Compound  Method  Remark  Elastic modulus [GPa]
AlN glass (atomic ratio Al:N = 50:50, 2.426 g/cm3)  ML-r²SCAN+rVV10  a learned potential made the glass  240
Fe–Sb–Te glass (8 at.% Fe, 24 at.% Sb and 68 at.% Te)  ML-r²SCAN+rVV10  a learned potential made the glass  21.9
Si-Al-B-O-N glass (cation ratio Si:Al:B = 58:35:7, N/(N+O) = 0.35)  ML-r²SCAN+rVV10  a learned potential made the glass  143
germanium titanium oxide glass (Ge$_{0.73}$Ti$_{0.27}$O$_2$)  ML-r²SCAN+rVV10  a learned potential made the glass  52.1
Si–N–O–H glass (65 at.% Si, 23 at.% N, 5 at.% O and 7 at.% H, 2.644 g/cm3)  ML-r²SCAN+rVV10  a learned potential made the glass  147
ZrTiLaO$_x$ glass (Zr:Ti:La = 54:40:6)  ML-r²SCAN+rVV10  a learned potential made the glass  129
amorphous Fe65P21Co14  ML-r2SCAN  a learned potential made the glass; the modulus is about 15% above a fully relaxed glass's  151
Zr–N glass (18 at.% Zr and 82 at.% N)  ML-r2SCAN  a learned potential made the glass; the modulus is about 15% above a fully relaxed glass's  78
amorphous Ga56Sn28Si16 oxide  ML-r²SCAN+rVV10  a learned potential made the glass  111
SiBYO$_x$ glass (Si:B:Y = 54:27:19)  ML-r²SCAN+rVV10  a learned potential made the glass  62
BTaNbO$_x$ glass (B:Ta:Nb = 47:39:14)  ML-r²SCAN+rVV10  a learned potential made the glass  65
MgGaZrSiO$_x$ glass (Mg:Ga:Zr:Si = 34:26:25:15)  ML-r²SCAN+rVV10  a learned potential made the glass  115